Estimates, from a fitted model

Columns: ML-estimated longitudinal sound velocity [km/s]; ML-estimated volume per atom [Å³/atom]; ML-estimated coefficient of thermal conductivity [W/(m K)]; ML-estimated linear coefficient of thermal expansion [×10⁻⁶ K⁻¹]
YCoS3: 5.5 18.58 2.38 12.4
NiSi2.94B0.06P4: 7.5 17.26 9.6 6.1
monoclinic Lu4H9NO13 (P2_1): 4.60 9.83 1.82 15.3
ZnGeSb2: 4.10 28.1 7.4 7.6
Sr3Se: 3.24 40.8 6.2 25.6
Gd10Fe3Co3Ge4Sb7: 3.96 22.0 3.68 12.8
C3O4F5Br4: 2.41 17.70 1.33 35.6
Zr3GeSi2: 6.5 17.82 23.9 9.2
EuFeNiAs2 (I4/mmm): 3.86 18.00 6.9 16.3
K2Eu3S4: 3.97 28.8 2.46 19.5
Au4Hf2Ni4Zr: 4.28 15.48 8.5 10.6
Dy1.6Gd0.4C0.985: 3.86 22.1 8.0 8.4
GaS3Si (R-3): 4.48 20.6 2.87 11.0
NbHfSb: 4.48 20.3 13.4 8.9
CaPr2Se4: 4.05 25.8 1.23 13.6
Ti3P2: 7.3 14.82 8.5 10.8